formula & symmetry & functional & result \\
\hline
Ag10Zn4FeSi5S20 & No. 5 & ML-r²SCAN & hole effective mass mp* 5 m_0 \\
Sr2AlSbO6 & P4/mmm & ML-r²SCAN & hole effective mass mp* 1.5 m_0 \\
CoCrO4H2 & No. 164 & ML-r²SCAN & hole effective mass mp* 6 m_0 \\
ZnSrSe2 & No. 33 & ML-r²SCAN & hole effective mass mp* 1.2 m_0 \\
Ba2Bi2O5 & No. 14 & ML-r2SCAN, averaged at 300 K, over all directions & average effective mass of holes 1.7 m_0 \\
K3Se2S & No. 189 & ML-r2SCAN+rVV10 & hole effective mass mp* 2.0 m_0 \\
Na2HAsO4·2H2O & P21/c & ML-r²SCAN & hole effective mass mp* 27 m_0 \\
Zn2Ti3O8 & No. 12 & ML-r2SCAN+U & hole effective mass mp* 2.0 m_0 \\
C9H3FNi2O6 & C2/c & ML-r2SCAN+rVV10 & hole effective mass mp* 10 m_0 \\
B4H8Li2Cl8O10 & C2/c & ML-r2SCAN+rVV10 & hole effective mass mp* 14 m_0 \\
KFeRhO6 & C2 & ML-r2SCAN+U & hole effective mass mp* 8 m_0 \\
Ca20Te3As5P5S2 & No. 62 & ML-r2SCAN+rVV10 & hole effective mass mp* 0.8 m_0 \\
Ga2SiTe5 & No. 4 & ML-r2SCAN+rVV10 & hole effective mass mp* 0.7 m_0 \\
Cs2Sr2Mn3P6O23 & P3 & ML-r2SCAN+U & hole effective mass mp* 21 m_0 \\
Sr2CeNb2N6 & No. 91 & ML-r²SCAN & hole effective mass mp* 1.4 m_0 \\
O3H5N5 & No. 14 & ML-r2SCAN+rVV10 & hole effective mass mp* 8 m_0 \\
C12H9BrClN3O3 & No. 9 & ML-r2SCAN+rVV10 & hole effective mass mp* 9 m_0 \\
Pb2ZnMoO6 & No. 14 & ML-r²SCAN & hole effective mass mp* 1.2 m_0 \\
BeSiP2 & No. 115 & ML-r²SCAN & hole effective mass mp* 0.4 m_0 \\
CaBe4CN2 & P4/mmm & ML-r²SCAN & hole effective mass mp* 0.9 m_0 \\
In5P8S5 & No. 5 & ML-r2SCAN+rVV10 & hole effective mass mp* 2.2 m_0 \\
C6H7IO3 & No. 4 & ML-r2SCAN+rVV10 & hole effective mass mp* 5 m_0 \\
Tl4Te3 & No. 58 & ML-r2SCAN+rVV10 & hole effective mass mp* 0.3 m_0 \\
Fe4Nb2O9 & No. 9 & ML-r2SCAN+U & hole effective mass mp* 25 m_0 \\
CdZnSe2 & No. 62 & ML-r2SCAN+rVV10 & hole effective mass mp* 0.7 m_0 \\
BeGaV3S8 & No. 160 & ML-r²SCAN & hole effective mass mp* 5 m_0 \\
CsPr(SO4)2 & No. 52 & ML-r²SCAN & hole effective mass mp* 12 m_0 \\
Ag2ZnBr4 & I-42m & ML-r2SCAN+rVV10 & hole effective mass mp* 1.6 m_0 \\
RbCuCoO2 & No. 60 & ML-r2SCAN+U & hole effective mass mp* 5 m_0 \\
BaSr3Pb2 & No. 26 & ML-r²SCAN & hole effective mass mp* 0.5 m_0 \\
Na6(WO4)2·H2O & No. 15 & ML-r²SCAN & hole effective mass mp* 24 m_0 \\
RbAgOsBr6 & No. 149 & ML-r2SCAN+rVV10 & hole effective mass mp* 5 m_0 \\